Machine-learning estimates, not calculations

ML-estimated r²SCAN+rVV10 predicts that RuO2(110) on top of BaGeF6(11-20) (remark: this method failed a lab check: work of separation) has a work per unit area to separate the interface into two free surfaces of 0.95 J/m².
ML-estimated r²SCAN+rVV10 gives ScSi(001) on top of Ag3Sn(001) a work per unit area to separate the interface into two free surfaces of 1.61 J/m².
ML-estimated r²SCAN+rVV10 gives CaZrO3(010) on top of cubic LaAlO3(110) a work per unit area to separate the interface into two free surfaces of 2.08 J/m².
ML-estimated r²SCAN+rVV10 gives I-42m V3S(100) on Imma Zn2SnO4(100) [spinel (110)] (remark: this method failed a lab check: work of separation) a work per unit area to separate the interface into two free surfaces of 2.84 J/m².
ML-estimated r²SCAN+rVV10 gives hexagonal Co(0001) on top of MgSb2O6(001) (remark: this method failed a lab check: work of separation) a work per unit area to separate the interface into two free surfaces of 2.88 J/m².
ML-estimated r²SCAN+rVV10 gives P6/mmm ThIr5(0001) on R-3 CaSnO3(0001) (remark: this method failed a lab check: work of separation) a work per unit area to separate the interface into two free surfaces of 1.92 J/m².
ML-estimated r²SCAN+rVV10 predicts that LiPd(0001) on top of A15 W(110) has a work per unit area to separate the interface into two free surfaces of 4.11 J/m².
ML-estimated r²SCAN+rVV10 predicts that P-62m Pt2Ge(10-10) on R-3c AlF3(01-12) (remark: this method failed a lab check: work of separation) has a work per unit area to separate the interface into two free surfaces of 0.36 J/m².
ML-estimated r²SCAN+rVV10 gives the YSi(010)/Cd(0001) interface (remark: this method has passed no lab check, and failed one on pairs that react) a reversible work per unit area to separate the interface into two free surfaces of 1.54 J/m².
ML-estimated r²SCAN+rVV10 predicts that Zr(10-10) on top of AlSb(100) (remark: this method failed a lab check: work of separation) has a work per unit area to separate the interface into two free surfaces of 2.9 J/m².
ML-estimated r²SCAN+rVV10 predicts that NdZn(100) on top of Au(100) has a work per unit area to separate the interface into two free surfaces of 3.21 J/m².
ML-estimated r²SCAN+rVV10 predicts that Fm-3m Pd(111) on I4/mcm Mo5Si3(110) has a work per unit area to separate the interface into two free surfaces of 4.72 J/m².